Properties predicted by machine learning for real and hypothetical materials (not calculations).

## V2CrNa3Se6 (C2/m, no. 12), Br(Se) defect
ML-r2SCAN+rVV10 with HSE06 band edges results
remark: further charges may be stable
(+/0) thermodynamic transition level above the valence band edge: 0.94 eV